| crystal | method | electron injection barrier [eV] |
|---|---|---|
| film of Tl(0001) on SiC(11−20) (4H type) | ML-r2SCAN+rVV10 with HSE06 band edges | 1.5 |
| film of Zn(0001) on wolframite-structured MgWO4(−111) | ML-r2SCAN+rVV10 with HSE06 band edges | 0.5 |